Machine-learning estimates for real and hypothetical materials (not calculations):

## Ba2CoF6 (space group P21/c)
ML-r²SCAN+U+rVV10 results
predicted E_g: 4.0 eV

## Li(XeF2)3(AsF6) (space group P-1)
ML-r²SCAN+rVV10 results
hole effective mass: 10 m₀